Surrogate-model predictions

Within ML-predicted HSE06, the Zr_Ga-H_i complex in zinc-blende GaAs [F-43m] is found to have a binding energy of the pair in charge state +2 of -0.18 eV.
Within ML-predicted HSE06, a complex of Ge on the Zr site and a Mo_Zr substitution in monoclinic ZrO2 is found to have an association energy for Ge_Zr(0) + Mo_Zr(0) → Ge_Zr–Mo_Zr(0) of 0.11 eV.